Values estimated by a neural network (not first-principles results)

Calculations on TiGePt$_{3}$Rh in No. 164 with ML-HSE06 hybrid DFT yield a predicted bandgap energy of 0.00 eV. Calculations on K8Li8Pb7GeF48 in P312 with ML-PBE0 yield a predicted bandgap energy of 6.56 eV. With ML-HSE06 hybrid DFT, we obtain for C$_{12}$H$_{18}$N$_{4}$LiO$_{3}$ in No. 2 a predicted bandgap energy of 3.96 eV. With ML-DD-RSH-CAM with spin-orbit coupling, we obtain for Al$_{8}$In$_{2}$Ag$_{6}$Se$_{15}$S$_{3}$ in No. 5 a predicted bandgap energy of 2.78 eV. Calculations on Fe$_{2}$GaAl$_{2}$O$_{6}$N in No. 186 with ML-HSE06 hybrid DFT yield a predicted bandgap energy of 2.88 eV. With ML-HSE06 hybrid DFT, we obtain for Br$_{6}$Sn$_{3}$F$_{14}$ in No. 143 a predicted bandgap energy of 2.25 eV. With ML-DD-r²SCANH with spin-orbit coupling, we obtain for CrSi$_{23}$O$_{48}$ in No. 1 a predicted bandgap energy of 6.78 eV. With ML-HSE06 hybrid DFT, we obtain for KAsS2 in P42/n a predicted bandgap energy of 2.75 eV. With ML-HSE06 hybrid DFT, we obtain for Cs$_{2}$InGaSe$_{4}$ in No. 9 a predicted bandgap energy of 2.97 eV. With ML-HSE06 hybrid DFT, we obtain for Fr$_{2}$OsCl$_{6}$ in No. 12 a predicted bandgap energy of 1.73 eV. With ML-HSE06 hybrid DFT, we obtain for In2NiSe6 in P42/mnm a predicted bandgap energy of 0.16 eV. With ML-HSE06 hybrid DFT, we obtain for Nd$_{3}$TaO$_{4}$Cl$_{6}$ in No. 176 (remark: 4f levels left out) a predicted bandgap energy of 5.09 eV.